Surrogate-model predictions for possibly hypothetical materials (not first-principles results).

With ML-r2SCAN with HSE06 band edges, we obtain for the point defect F(S) in barium copper scandium sulfide BaCuScS3 (space group No. 63) (remark: further charges may be stable) a (0/+) defect level above the top of the valence band of 1.73 eV.